Estimated by a model fitted to DFT

## Zr(0001) on MoN-ended MoN(11−20) (δ-MoN structure)
estimated r²SCAN+rVV10 results
remark: this method has passed no lab check, and failed one on pairs that react
work of interfacial separation per unit area: 4.5 J m-2

## rock-salt NiO(100) with a tetragonal BaTiO₃(100) overlayer
estimated r²SCAN+rVV10 results
interface separation energy: 2.7 J m-2

## cubic Cs₂SnCl₆(111) with a trigonal PtSe₂(0001) overlayer
estimated r²SCAN+rVV10 results
remark: this method failed a lab check: work of separation
interface separation energy: 0.3 J m-2

## orthorhombic Zr₂Se(110) with a hexagonal NiAs(101̄0) overlayer
estimated r²SCAN+rVV10 results
interface separation energy: 3.5 J m-2